MgCrN2 [P4/mmm], neutral missing nitrogen atom (V(N)), μ_N at the N-rich limit by ML-r²SCAN → defect formation energy 0.3 eV
amorphous Cr76Y24 oxide by ML-r²SCAN with HSE06's shift (remark: a learned potential made the glass; this method failed a lab check) → estimated Tauc gap 3.8 eV
C25H25ClO5 [P1] by ML-r²SCAN+rVV10 → hole mass 15 m_e
Ac2CuAs2O [C2/m] by ML-r²SCAN → mean electron mass 0.4 m_e
Th9Al2Te2S2 [R3m] by ML-HSE06 → estimated band gap 0.0 eV
Ba3BiP7 [P21/m], Ba vacancy by ML-HSE06 (remark: further charges may be stable) → transition level above valence band (0/-1) 0.2 eV
amorphous Ba-Ti-O (cation ratio Ba:Ti = 91:9) by ML-r²SCAN (remark: a learned potential made the glass) → static dielectric constant 18
LiYZn2Te4 [P-3m1] by ML-r²SCAN → electronic permittivity by r2SCAN 7.6